Approximate values from a learned model for possibly hypothetical materials (not simulated directly):

[ML-r²SCAN] Nb-Ni-Ir compound Nb2NiIr9 [P4/mmm, tetragonal]: cohesive energy = 7.25 eV/atom
[ML-r²SCAN] Y-Ga-Hf compound Y2GaHf3 [P-3m1, trigonal]: cohesive energy = 5.15 eV/atom
[ML-r²SCAN] Sc-Ta-Sn compound ScTaSn [P4/nmm, tetragonal]: cohesive energy = 5.53 eV/atom
[ML-r²SCAN] HfTa2C2 [R-3m]: cohesive energy = 7.95 eV/atom
[ML-r2SCAN+rVV10] calcium mercury rhodium telluride (Ca2Hg3RhTe9) [P31m, trigonal]: cohesive energy = 2.82 eV/atom
[ML-r²SCAN] copper silicide (Cu10Si3) [P6_3/m, hexagonal]: cohesive energy = 4.15 eV/atom
[ML-r2SCAN+rVV10] praseodymium cadmium silver iodide (Pr2CdAg2I10) [P-4, tetragonal]: cohesive energy = 3.11 eV/atom
[ML-r²SCAN] ScTaPd6 [P4/mmm]: cohesive energy = 5.29 eV/atom